ML estimates for materials that may not exist (not calculations).

Q: What does ML-r2SCAN with HSE06 band edges give for ScAs on AlGaN2(000-1) (remark: this method failed a lab check)?
A: The E_c − E_F at the interface is 1.80 eV.

Q: What does ML-r2SCAN with HSE06 band edges give for Yb on 4H-SiC (000-1) (remark: this method failed a lab check)?
A: The E_c − E_F at the interface is 2.25 eV.

Q: What does ML-r2SCAN with HSE06 band edges give for LaZn5 on AlN (000-1) (remark: this method failed a lab check)?
A: The E_c − E_F at the interface is 2.91 eV.

Task: estimate the ML-r2SCAN with HSE06 band edges result for TaRh3 on c-BN (001) (remark: this method failed a lab check).
Answer: E_c − E_F at the interface 3.33 eV

Q: What does ML-r2SCAN with HSE06 band edges give for TiSb2 on InP (110) (remark: this method failed a lab check)?
A: The E_c − E_F at the interface is 0.30 eV.

Q: What does ML-r2SCAN with HSE06 band edges give for Ta5B6 on 4H-SiC(0001) (remark: this method failed a lab check)?
A: The E_c − E_F at the interface is 1.06 eV.

Task: estimate the ML-r2SCAN with HSE06 band edges result for PdGa5 on GaP (001) (remark: this method failed a lab check).
Answer: E_c − E_F at the interface 1.31 eV

Q: What does ML-r2SCAN with HSE06 band edges give for MgRh on Si (110), with Er segregated at the interface (remark: this method failed a lab check; 4f levels left out)?
A: The E_c − E_F at the interface is 0.49 eV.

Task: estimate the ML-r2SCAN with HSE06 band edges result for PtIn2 on Si (110) (remark: this method failed a lab check).
Answer: E_c − E_F at the interface 0.69 eV

Task: estimate the ML-r2SCAN with HSE06 band edges result for NbIr on F-terminated diamond(111) (remark: this method failed a lab check).
Answer: E_c − E_F at the interface 0.62 eV

Q: What does ML-r2SCAN with HSE06 band edges give for CaMg2 on AlN (10-10) (remark: this method failed a lab check)?
A: The E_c − E_F at the interface is 2.56 eV.

Task: estimate the ML-r2SCAN with HSE06 band edges result for ScPd on β-Ga2O3 (100) (remark: this method failed a lab check).
Answer: E_c − E_F at the interface 0.05 eV

Task: estimate the ML-r2SCAN with HSE06 band edges result for Er5Si3 on Ge(110) (remark: this method failed a lab check; 4f levels left out).
Answer: E_c − E_F at the interface 0.50 eV

Task: estimate the ML-r2SCAN with HSE06 band edges result for Hf2Ga3 on diamond(111) (remark: this method failed a lab check).
Answer: E_c − E_F at the interface 4.02 eV

Q: What does ML-r2SCAN with HSE06 band edges give for NiAl on SiGe (110) (remark: this method failed a lab check)?
A: The E_c − E_F at the interface is 0.63 eV.

Q: What does ML-r2SCAN with HSE06 band edges give for Mo5Si3 on AlN (0001) (remark: this method failed a lab check)?
A: The E_c − E_F at the interface is 2.44 eV.